Cs₃K₃SrI₈ (R3̄m, no. 166) / ML-r2SCAN+rVV10 shifted to the HSE06 gap / Abbe value: 28
Sc2MoO5 (P-1) / ML-r2SCAN shifted to the HSE06 gap / Abbe value: 12